# Neural-network predictions for known or invented materials (not simulated directly)

* Hf2CoMn (Amm2): ML-r2SCAN meta-GGA plasma frequency ωp 2.7 eV
* C15H13ClN2O2 (Cc): ML-r2SCAN+rVV10 predicted Eg 2.9 eV
* lithium monosilicide (LiSi) (P2/m), (11-2) face: ML-r2SCAN meta-GGA WF 3.6 eV
* Ba4Hf3O10 (I4/mmm), interstitial Hf: ML-r2SCAN with HSE06 band edges (remark: further charges may be stable) ε(+/0) − Ev 4.7 eV
* (010)-oriented ordered Na0.75Li0.25Ge surface (Pnma): ML-r2SCAN meta-GGA ionisation energy 3.1 eV
* boron subphosphide (B6P) (R-3m), B/P site exchange, charge: 0: ML-r2SCAN meta-GGA close anti-site pair energy 2.5 eV
* C13H18ClYO (P-1): ML-r2SCAN+rVV10 me* 7 m₀
* SrZnO2 (C2/c), at 300 K: ML-r2SCAN meta-GGA κL (isotopically pure) 3 W/(m K)
* amorphous Ga70Cr21Bi9 oxide: ML-r2SCAN with HSE06's shift (remark: a learned potential made the glass; this method failed a lab check) predicted Tauc gap 3.6 eV
* NbMo22SeS28 (C2): ML-r2SCAN+rVV10 incompressibility 67 GPa
* amorphous aluminum tantalum calcium oxide (Ta/(Al+Ta+Ca) = 0.11, Ca/(Al+Ta+Ca) = 0.09): ML-r2SCAN meta-GGA (remark: a learned potential made the glass) static dielectric constant 10
* Nb2V3In (P6_3/mmc): ML-r2SCAN meta-GGA predicted Eg 0.0 eV
* Ge2TeS3 (P21/c): ML-HSE06 hybrid DFT predicted Eg 2.1 eV
* BaNd2Mo4O16 (P-1): ML-r2SCAN meta-GGA (remark: without LO-TO splitting) top zone-centre optical mode 945 cm^-1
* Cs2TlVBr6 (Fm-3m): ML-r2SCAN+rVV10 me* 6 m₀
* TaRh2Au (Pmmn): ML-r2SCAN meta-GGA shear modulus μ 79 GPa
* Ac3O3(BO3) (Cmc2_1): ML-r2SCAN meta-GGA (remark: without LO-TO splitting) top zone-centre optical mode 1143 cm^-1
* Ti9As2O2 (I4_1md): ML-r2SCAN meta-GGA incompressibility 163 GPa
* PdIn/Ga2AsSb (001) contact: ML-r2SCAN meta-GGA interfacial energy 0.7 J m⁻²
* amorphous Si–As–Sb–S (11 at.% Si, 27 at.% As, 31 at.% Sb and 31 at.% S): ML-r2SCAN+D3 (remark: a learned potential made the glass) form. energy -0.2 eV per atom
* W (110) on C49-type TiSi2 (010): ML-r2SCAN+rVV10 (remark: this method failed a lab check) ideal work of separation (W_sep) 4.5 J m⁻²
* BeGaSiP3 (P222_1), Li_Be: ML-r2SCAN+rVV10 with HSE06 band edges (remark: further charges may be stable) ε(0/-) − Ev 0.1 eV
* Ni with O in solid solution (500 K): ML-r2SCAN meta-GGA ΔG_seg at grain boundaries -1.3 eV
* amorphous Ta64W16Te14Ti6 oxide: ML-r2SCAN with HSE06's shift (remark: a learned potential made the glass; this method failed a lab check) predicted Tauc gap 4.1 eV